Rough figures, taken from calculations and perturbed at random

| compound | space group | system | method | remark | result |
|---|---|---|---|---|---|
| alpha-quartz SiO$_2$ | - | Mg–Al complex (MgSi–AlSi) | approximate HSE06 hybrid DFT | - | (1-/2-) CTL above the VBM 3.16 eV |
| ZrHfO$_4$ | Pc | Sr–Sr complex (SrHf–SrHf), ordered alloy | approximate HSE06 hybrid DFT | Sr_Hf–Sr_Hf(-4) can rearrange into a lower defect | (2-/4-) CTL above the VBM 1.66 eV |
| theta-Al$_2$O$_3$ | C2/m | vacancy–Hf complex (VO–HfAl) | approximate HSE06 hybrid DFT | - | (1+/0) CTL above the VBM 4.62 eV |
| o-HfO$_2$ | Pca2$_1$ | Al substitutional on Hf (AlHf) | approximate HSE06 hybrid DFT | - | (0/1-) CTL above the VBM 1.37 eV |
| hexagonal GaN | - | Ga monovacancy (VGa) | approximate HSE06 hybrid DFT | - | (2-/3-) CTL above the VBM 1.82 eV |
| 4H-SiC | P6$_3$mc | Si monovacancy adjacent to a vanadium substitutional on Si | approximate HSE06 hybrid DFT | vanadium_Si–v_Si(0) can rearrange into a lower defect; vanadium_Si–v_Si can rearrange into a lower defect | (0/1-) CTL above the VBM 1.79 eV |